Values estimated by a neural network.

GeSiAs (R-3m, #166) was studied in ML-r²SCAN+rVV10 and r²SCAN, where its mean longitudinal optical phonon energy equals 32.4 meV.

Within ML-r²SCAN+rVV10 and r²SCAN, La3CsSnS7 (P6_3, #173) is found to have a mean longitudinal optical phonon energy of 30.4 meV.

BaAg2O8 (I422, #97) was studied in ML-DFT (r2SCAN), where its mean longitudinal optical phonon energy equals 27.0 meV.

Within ML-DFT (r2SCAN), K5La4Ge4O16F (I-4) is found to have a mean longitudinal optical phonon energy of 49.9 meV.

Zr3SiO8 (I-42m, #121) was studied in ML-DFT (r2SCAN), where its mean longitudinal optical phonon energy equals 75.3 meV.

Cs3Tb2Br9 (R-3c, #167) was studied in ML-r²SCAN+rVV10 and r²SCAN, where its mean longitudinal optical phonon energy equals 13.7 meV.

BaZnTiO4 (P4_122, #91) was studied in ML-DFT (r2SCAN), where its mean longitudinal optical phonon energy equals 63.0 meV.

ZnV2O6 (P21/c) was studied in ML-DFT (r2SCAN), where its mean longitudinal optical phonon energy equals 71.4 meV.